Estimated by a model fitted to DFT

According to estimated HSE06, the complex formed by a Si vacancy and a substitutional La impurity at the C site in 4H-SiC (space group P6_3mc) has a pair binding energy ((La_C-V_Si)′′′ formed from La_C′ + V_Si′′, energy cost of separating the pair) of 4.14 eV.